* a-ZrO₂/MgSi₃ interface: ML-r2SCAN (remark: a learned potential made the glass) unrelaxed work of separation 2.27 J/m2
* Ru3Ni on amorphous HfO2: ML-r2SCAN (remark: a learned potential made the glass) unrelaxed work of separation 2.01 J/m2
* a-ZrO₂/largely disordered Sc₃Mg interface: ML-r2SCAN (remark: a learned potential made the glass) unrelaxed work of separation 4.73 J/m2
* crystalline Nb3Re on amorphous Al2O3 with 4.5 O/nm² between them: ML-r2SCAN (remark: a learned potential made the glass) unrelaxed work of separation 2.52 J/m2